Task: estimate the ML-r2SCAN meta-GGA result for Fe10Co5Sn6Pt9 (space group Pm).
Answer: imaginary part of the interband dielectric function at 0.75 eV 37.0

Q: What does ML-r2SCAN meta-GGA give for Sr2Ag3Zn5 (space group Ibam)?
A: The imaginary part of the interband dielectric function at 0.75 eV is 63.

Task: estimate the ML-r2SCAN meta-GGA result for AgRhMg₄ (space group P4/mmm).
Answer: imaginary part of the interband dielectric function at 0.75 eV 34.8

Task: estimate the ML-r2SCAN meta-GGA result for AuCu₂Pt₃ (space group P3̄m1).
Answer: imaginary part of the interband dielectric function at 0.75 eV 43.8

Task: estimate the ML-r2SCAN meta-GGA result for Rh₄Ti₂Mg₂Ca₃ (space group P2/m).
Answer: imaginary part of the interband dielectric function at 0.75 eV 40.8

Task: estimate the ML-r2SCAN meta-GGA result for Al₁₁IrPd (space group C2/m).
Answer: imaginary part of the interband dielectric function at 0.75 eV 98

Q: What does ML-r2SCAN meta-GGA give for MgGaAl2 (space group R-3m)?
A: The imaginary part of the interband dielectric function at 0.75 eV is 84.

Task: estimate the ML-r2SCAN meta-GGA result for Mn2CoN2 (space group P-6m2).
Answer: imaginary part of the interband dielectric function at 0.75 eV 37.4

Task: estimate the ML-r2SCAN+rVV10 result for SnMn₂ZnN (space group P4/mmm).
Answer: imaginary part of the interband dielectric function at 0.75 eV 38.5

Q: What does ML-r2SCAN meta-GGA give for Au₅Pt₁₈Ni₆Zn₁₅Sc₄ (space group P1)?
A: The imaginary part of the interband dielectric function at 0.75 eV is 62.

Task: estimate the ML-r2SCAN meta-GGA result for Ni₂Ti₅C₃ (space group R3̄m).
Answer: imaginary part of the interband dielectric function at 0.75 eV 43.3

Q: What does ML-r2SCAN meta-GGA give for Pd₃Ni₄Co₂Zn₄₈Dy₆ (space group R3̄m)?
A: The imaginary part of the interband dielectric function at 0.75 eV is 73.

Task: estimate the ML-r2SCAN meta-GGA result for Zn₃MgNb₄ (space group R3̄m).
Answer: imaginary part of the interband dielectric function at 0.75 eV 46.2

Q: What does ML-r2SCAN meta-GGA give for SnGa₂Mg (space group P4/mmm)?
A: The imaginary part of the interband dielectric function at 0.75 eV is 75.

Task: estimate the ML-r2SCAN meta-GGA result for Ir₃NbAl₂ (space group Pnma).
Answer: imaginary part of the interband dielectric function at 0.75 eV 29.5

Q: What does ML-r2SCAN meta-GGA give for TiLaSe₂ (space group R3m)?
A: The imaginary part of the interband dielectric function at 0.75 eV is 31.4.

Q: What does ML-r2SCAN meta-GGA give for Cu₅Se₃ (space group Cmmm)?
A: The imaginary part of the interband dielectric function at 0.75 eV is 11.2.

Task: estimate the ML-r2SCAN+rVV10 result for Pt₁₂Bi₁₆NiMn₃Ba₈ (space group Pmma).
Answer: imaginary part of the interband dielectric function at 0.75 eV 29.6

Q: What does ML-r2SCAN meta-GGA give for Pt₆NiCu₈CaO₅ (space group Cmmm)?
A: The imaginary part of the interband dielectric function at 0.75 eV is 24.0.

Task: estimate the ML-r2SCAN meta-GGA result for IrSc₃O (space group R3̄c).
Answer: imaginary part of the interband dielectric function at 0.75 eV 25.6

Task: estimate the ML-r2SCAN meta-GGA result for ZnAuNiNb (space group P4mm).
Answer: imaginary part of the interband dielectric function at 0.75 eV 52

Q: What does ML-r2SCAN meta-GGA give for SnCe₃ (space group Pm3̄n)?
A: The imaginary part of the interband dielectric function at 0.75 eV is 57.

Task: estimate the ML-r2SCAN meta-GGA result for Au₂Ag₃Y₂ (space group Cmmm).
Answer: imaginary part of the interband dielectric function at 0.75 eV 38.3

Task: estimate the ML-r2SCAN meta-GGA result for Li₂Pt₃GeGa₄ (space group P4̄m2).
Answer: imaginary part of the interband dielectric function at 0.75 eV 56

Task: estimate the ML-r2SCAN meta-GGA result for GaRu₆Co (space group P4/mmm).
Answer: imaginary part of the interband dielectric function at 0.75 eV 103

Q: What does ML-r2SCAN meta-GGA give for Ru₃Mg₂Sb (space group R3̄m)?
A: The imaginary part of the interband dielectric function at 0.75 eV is 50.0.

Task: estimate the ML-r2SCAN meta-GGA result for NiSrN₃ (space group Cmcm).
Answer: imaginary part of the interband dielectric function at 0.75 eV 11.3

Task: estimate the ML-r2SCAN+rVV10 result for Bi₂Sn₂Au₃ (space group C2/m).
Answer: imaginary part of the interband dielectric function at 0.75 eV 73

Q: What does ML-r2SCAN meta-GGA give for Ni₆Zr₂LaGe₃ (space group P4/mmm)?
A: The imaginary part of the interband dielectric function at 0.75 eV is 42.3.

Q: What does ML-r2SCAN meta-GGA give for Zn₂Pt₈Si (space group C2/m)?
A: The imaginary part of the interband dielectric function at 0.75 eV is 62.

Q: What does ML-r2SCAN+rVV10 give for Ti₂SiS₅ (space group P1)?
A: The imaginary part of the interband dielectric function at 0.75 eV is 6.9.

Task: estimate the ML-r2SCAN meta-GGA result for InY₄SeB₂ (space group P6̄m2).
Answer: imaginary part of the interband dielectric function at 0.75 eV 18.9